Surrogate-model predictions (not first-principles results)

| formula | functional | remark | separation work [J/m²] |
|---|---|---|---|
| W-terminated tungsten carbide (0001) (tungsten carbide structure) covered by tantalum (110) | ML-r²SCAN+rVV10 | this method failed a lab check | 5.60 |
| Cu3Au(111) on BeO(11−20) (wurtzite structure) | ML-r²SCAN+rVV10 | this method failed a lab check | 0.61 |
| titanium disilicide (001) (C49 structure) covered by nickel (001) | ML-r²SCAN+rVV10 | this method failed a lab check | 4.65 |
| Zn(0001) on Zr-ended SrZrO3(010) (orthorhombic perovskite structure) | ML-r²SCAN+rVV10 | this method failed a lab check | 0.78 |
| niobium nitride (001) (rock salt structure) covered by iridium (111) | ML-r²SCAN+rVV10 | this method failed a lab check | 3.60 |
| lanthanum scandate (100) (orthorhombic perovskite structure) covered by CuPd (110) | ML-r²SCAN+rVV10 | this method failed a lab check | 1.42 |
| Zr-terminated zirconium diboride (0001) (aluminium diboride structure) covered by rhenium (0001) | ML-r²SCAN+rVV10 | this method failed a lab check | 4.98 |
| molybdenum monocarbide (10−10) (tungsten carbide structure) covered by aluminum (111) | ML-r²SCAN+rVV10 | this method failed a lab check | 3.57 |
| TiO2-terminated barium titanate (001) (cubic perovskite structure) covered by osmium (0001) | ML-r²SCAN+rVV10 | this method failed a lab check | 2.04 |
| Ir(001) on AlF3(11−20) (rhombohedral trifluoride structure) | ML-r²SCAN+rVV10 | this method failed a lab check | 0.33 |
| molybdenum diboride (01−12) (rhombohedral molybdenum diboride structure) covered by cadmium (0001) | ML-r²SCAN+rVV10 | this method failed a lab check | 2.10 |
| Nb-terminated niobium diboride (0001) (aluminium diboride structure) covered by iron (110) | ML-r²SCAN+rVV10 | this method failed a lab check | 5.21 |
| Pb(111) on B-ended MoB2(0001) (rhombohedral MoB2 structure) | ML-r²SCAN+rVV10 | this method failed a lab check | 1.47 |
| Ta-terminated tantalum nitride (10−12) (tungsten carbide structure) covered by rhodium (111) | ML-r²SCAN+rVV10 | this method failed a lab check | 5.23 |
| Pb-terminated lead titanate (100) (tetragonal perovskite structure) covered by indium (101) | ML-r²SCAN+rVV10 | this method failed a lab check | 0.52 |
| magnesium fluoride (101) (rutile structure) covered by CuAu (101) | ML-r²SCAN+rVV10 | this method failed a lab check | 0.48 |
| zirconium silicate (100) (zircon structure) covered by palladium (001) | ML-r²SCAN+rVV10 | this method failed a lab check | 1.07 |
| PdCoO2 (01−11) (delafossite structure) covered by rhenium (0001) | ML-r²SCAN+rVV10 | this method failed a lab check | 3.10 |
| diniobium carbide (01−11) (anti-CdI2 structure) covered by aluminum (111) | ML-r²SCAN+rVV10 | this method failed a lab check | 3.11 |
| Co(0001) on Mo-ended Mo3Si(110) (A15 structure) | ML-r²SCAN+rVV10 | this method failed a lab check | 4.43 |
| Ni(001) on Mo2C(101) (ζ-Fe2N structure) | ML-r²SCAN+rVV10 | this method failed a lab check | 4.32 |
| lanthanum aluminate (11−20) (rhombohedral perovskite structure) covered by cobalt aluminide (110) | ML-r²SCAN+rVV10 | this method failed a lab check | 1.40 |
| barium tungstate (001) (scheelite structure) covered by rhenium (0001) | ML-r²SCAN+rVV10 | this method failed a lab check | 0.93 |
| lithium oxide (111) (antifluorite structure) covered by potassium (110) | ML-r²SCAN+rVV10 | this method failed a lab check | 0.19 |
| Sr-terminated strontium stannate (010) (orthorhombic perovskite structure) covered by zinc (0001) | ML-r²SCAN+rVV10 | this method failed a lab check | 0.75 |
| Pb(111) on WC-ended W2C(110) (ζ-Fe2N structure) | ML-r²SCAN+rVV10 | this method failed a lab check | 1.96 |
| tungsten dioxide (111) (tugarinovite structure) covered by lanthanum (111) | ML-r²SCAN+rVV10 | this method failed a lab check | 2.63 |
| cobalt disilicide (111) (fluorite structure) covered by strontium (111) | ML-r²SCAN+rVV10 | this method failed a lab check | 2.51 |
| diplatinum silicide (112) (ThH2 structure) covered by scandium (0001) | ML-r²SCAN+rVV10 | this method failed a lab check | 4.26 |
| ceria (110) (fluorite structure) covered by CuAu (101) | ML-r²SCAN+rVV10 | this method failed a lab check | 1.04 |
| yttrium fluoride (111) (β-YF3 structure) covered by bismuth (0001) | ML-r²SCAN+rVV10 | this method failed a lab check | 0.26 |
| Au(001) on ZrSi(210) (FeB structure) | ML-r²SCAN+rVV10 | this method failed a lab check | 2.78 |